Estimates from a network trained on simulations for materials that may not exist (not first-principles results)

ML-r2SCAN+rVV10 gives melt-quenched amorphous Al0.79K0.21O1.29 (remark: a learned potential made the glass) a formation energy relative to the pure elements of -3.07 eV per atom. ML-r2SCAN+rVV10 predicts that melt-quenched amorphous Ge0.05Sb0.24Se0.08S0.63 (remark: a learned potential made the glass) has a formation energy relative to the pure elements of -0.11 eV per atom. ML-r2SCAN predicts that a-Mn0.73Sc0.21Ni0.06 (remark: a learned potential made the glass) has a formation energy relative to the pure elements of 0.14 eV per atom. ML-r2SCAN+rVV10 predicts that amorphous As65Hf14Te21 (remark: a learned potential made the glass) has a formation energy relative to the pure elements of -0.20 eV per atom. ML-r2SCAN+rVV10 gives melt-quenched amorphous Ge0.46As0.17B0.12Te0.25 (remark: a learned potential made the glass) a formation energy relative to the pure elements of 0.11 eV per atom. ML-r2SCAN+rVV10 gives melt-quenched amorphous La0.18Ge0.47Sb0.13Se0.22 (remark: a learned potential made the glass) a formation energy relative to the pure elements of -0.50 eV per atom. ML-r2SCAN+rVV10 gives melt-quenched amorphous Ge0.37Si0.26S0.37 (remark: a learned potential made the glass) a formation energy relative to the pure elements of -0.17 eV per atom. ML-r2SCAN+rVV10 predicts that melt-quenched amorphous La0.57C0.43 (density 2.895 g/cm³) (remark: a learned potential made the glass) has a formation energy relative to the pure elements of 0.02 eV per atom.